Estimates from a network trained on simulations (not simulated directly):

Calculations on antiperovskite La3PbC with ML-r2SCAN, quasi-harmonic to first order yield a direction-averaged linear expansion coefficient α_L(300 K) computed with the r2SCAN functional of 8.6 ppm/K.

With ML-r2SCAN, quasi-harmonic to first order, we obtain for GdB2C2 (P4/mbm) a direction-averaged linear expansion coefficient α_L(300 K) computed with the r2SCAN functional of 6.0 ppm/K.